Output of a DFT surrogate for materials that may not exist:

ML-DFT-r2SCAN predicts that the Ni₃Fe/a-Al₂O₃ interface (remark: a learned potential made the glass) has a unrelaxed work of separation of 1.61 J/m².
ML-DFT-r2SCAN predicts that crystalline Ti3Ag on amorphous HfO2 with 4.5 O/nm² between them (remark: a learned potential made the glass) has a unrelaxed work of separation of 3.77 J/m².
ML-DFT-r2SCAN predicts that the crystalline MgTiN₂/a-HfO₂ interface (remark: a learned potential made the glass) has a unrelaxed work of separation of 2.14 J/m².
ML-DFT-r2SCAN predicts that Sc3Ca on amorphous ZrO2 (remark: a learned potential made the glass) has a unrelaxed work of separation of 4.49 J/m².